Estimated by a model fitted to DFT

Calculations on P4/nmm NaMgAs(001) with a Cmcm calcium sulfate (010) overlayer with surrogate r2SCAN+rVV10 yield an interfacial work of separation of 0.32 J/m².